None of the values below was calculated or measured; each is a machine-learned estimate of what the named method would yield. Some random noise has been added.

Going by estimated r2SCAN, the segregation energy per atom (most stable interface position minus a position inside the semiconductor) for N substituting for Si in the interfacial region of ScGe/Si(110) (remark: an idealized interface) should be -3.74 eV.
Our estimated HSE06 estimate of the pair dissociation energy (energy needed to split the neutral pair into isolated neutral defects) for substitutional Au on the In site next to a single Fe atom replacing In in In2O3 (Ia-3) is -0.1 eV.
As for monolayer MoTe2 with one As atom in place of a host Mo atom sitting right next to a single Cd atom replacing Te, the binding energy (neutral pair relative to its separate neutral parts, positive if bound) with estimated HSE06 comes out at 1.83 eV.
Next is Sn (white tin) on Si(001) with an extra Ti atom between lattice sites at the interface (remark: an idealized interface), where estimated r2SCAN puts the best-site segregation energy at about -1.46 eV.
Checked the estimated HSE06 defect binding energy (pair and separate parts all uncharged, positive means bound) for ZrSiO4 with interstitial Li sitting right next to the V_Si defect and got 6.34 eV.
Question: For the nearest-neighbour pair of an interstitial Sc atom and one Au atom in an interstitial position in BAs, what is the binding energy (cost of moving the two defects far apart, all species neutral) in estimated HSE06? Answer: 2.2 eV.
Turning to a complex of one Co atom in place of a host Si atom and a vacant Ge site at nearest-neighbour separation in SiGe, the estimated HSE06 neutral-pair binding energy amounts to 1.80 eV.
Question: For a complex of one vacancy and four Se on adjoining lattice sites in Ge (Fd-3m) after capturing an extra F atom between lattice sites (remark: all defects neutral), what is the interstitial-to-cluster binding energy in estimated HSE06? Answer: about 1.7 eV.
The entry for an extra Al atom between lattice sites at the interface of Si(001) with an overlayer of Pd2As (remark: an idealized interface) records the estimated r2SCAN segregation energy (final minus initial energy as the dopant leaves the semiconductor interior for the best interface site) as -2.3 eV.
For a defect pair in monoclinic ZrO2 with an interstitial Mo atom next to the Ag_i defect, the pair binding strength (energy by which the neutral pair lies below its separate neutral constituents) at the estimated HSE06 level of theory is 0.3 eV.
This section concerns N at a site normally held by S and the vanadium-on-W substitution on neighbouring sites in monolayer WS2, whose binding energy (drop in energy from two distant neutral defects to one neutral pair) in estimated HSE06 is about 0.9 eV.
What does estimated HSE06 give for the pairwise binding energy of the 1NN complex of one F atom in an interstitial position with Bi occupying one O site in rutile SnO2 (remark: all defects neutral)? 3.2 eV.
For the Pb(111)/AlPO4(10-12) (berlinite structure) stack with O at an areal density of 7.4 nm^-2 between the layers (remark: not checked against measurements), the relaxed separation work at the estimated r2SCAN level of theory is about 0.4 J/m2.
Note that the estimated r2SCAN+rVV10 interfacial work of separation (both surfaces relaxed, impurity retained by the one that binds it more strongly) for Ni(111) bonded to PtCoO2(01-12) (delafossite structure) with 1/2 ML of C in between (remark: this method has passed no lab check, and failed one on pairs that react) is 1.4 J/m2.
